Machine-learning estimates, not calculations

Dy₂O₂Te(101)/Bi₂O₂S(011) interface / ML-estimated r2SCAN+rVV10 / separation work: 1.4 J m-2
PdCu₃(110)/LaCu₂(0001) interface / ML-estimated r2SCAN+rVV10 / separation work: 3.5 J m-2
TaSb₂(101̄)/Li₂CN₂(101) interface / ML-estimated r2SCAN+rVV10 (remark: this method failed a lab check: work of separation) / separation work: 0.4 J m-2
delafossite-type PdCoO₂(011̄2)/Sc(0001) interface / ML-estimated r2SCAN+rVV10 (remark: this method has passed no lab check, and failed one on pairs that react) / ideal work of separation (W_sep): 4.2 J m-2
YGe(001)/LaRu₂(100) interface / ML-estimated r2SCAN+rVV10 / separation work: 2.4 J m-2
P-3m1 HfTe2(0001) on Pnma Pt2Ge3(100) / ML-estimated r2SCAN+rVV10 / separation work: 0.9 J m-2
HoRh(111)/AlTi₄N₃(0001) interface / ML-estimated r2SCAN+rVV10 / separation work: 4 J m-2
NiB(111)/cubic C(100) interface / ML-estimated r2SCAN+rVV10 (remark: this method failed a lab check: work of separation) / separation work: 3.2 J m-2
TaNi₂(110)/AlP(111)A interface / ML-estimated r2SCAN+rVV10 (remark: this method failed a lab check: work of separation) / separation work: 3.1 J m-2
BaS(100)/CoF₂(100) interface / ML-estimated r2SCAN+rVV10 / separation work: 0.9 J m-2
LaRh₂(110)/Ba₂TiO₄(101̄) interface / ML-estimated r2SCAN+rVV10 (remark: this method failed a lab check: work of separation) / separation work: 1.4 J m-2
wolframite-type MgWO₄(010)/Sr(111) interface / ML-estimated r2SCAN+rVV10 (remark: this method failed a lab check: a work of adhesion's change between two substrates) / ideal work of separation (W_sep): 1.2 J m-2
AgBr(100)/BaZrO₃(110) interface / ML-estimated r2SCAN+rVV10 / separation work: 0.7 J m-2
Cmcm SrSn(010) on I-42d CuInS2(101) / ML-estimated r2SCAN+rVV10 (remark: this method failed a lab check: work of separation) / separation work: 1.1 J m-2
TaIr₃(111)/Zr(0001) interface / ML-estimated r2SCAN+rVV10 / separation work: 5.3 J m-2
hexagonal MoS₂(0001)/SrTa₂O₆(100) interface / ML-estimated r2SCAN+rVV10 / separation work: 0.3 J m-2